Machine-learning estimates, not calculations

- diamond (carbon), V_{C}-B_{C} associate: ML-estimated HSE06 E_b (B_{C}′ + V_{C}•• → (B_{C}-V_{C})•, positive means attraction) 3.79 eV
- wurtzite beryllium monoxide, Na_{Be}-Be_{O} associate: ML-estimated HSE06 (remark: shallow levels aren't counted) transition level (3+/+) below E_c 6.77 eV
- rock-salt magnesium monoxide, Sn_{Mg}-I_{O} associate: ML-predicted HSE06 E_b (n-type limit, E_F = E_c, positive means attraction) 1.05 eV
- monoclinic HfO2 in P21/c, C on Hf's site next to interstitial Co: ML-predicted HSE06 (remark: shallow levels aren't counted) transition level (3-/4-) above E_v 5.16 eV
- 4H-carborundum in P6_3mc, Sc_{Si}-O_{Si} associate: surrogate HSE06 E_b (O_{Si}′ + Sc_{Si}′ → (O_{Si}-Sc_{Si})′′, positive means attraction) 0.8 eV
- α-aluminium oxide in R-3c, Zn_{Al}-Li_{Al} associate: surrogate HSE06 E_b (neutral defects, positive means attraction) 0.54 eV
- CdTe (cadmium(II) telluride) in F-43m, carbon hopping between interstitial positions, zinc-blende, +4 charge state: estimated HSE06 migration barrier 1.37 eV
- HfSiO4 (hafnium(IV) silicate) in I4_1/amd, Lu_{Hf}-Ga_{Hf} associate: ML-HSE06 E_b (Ga_{Hf}× + Lu_{Hf}′ → (Ga_{Hf}-Lu_{Hf})′, positive means attraction) 0.17 eV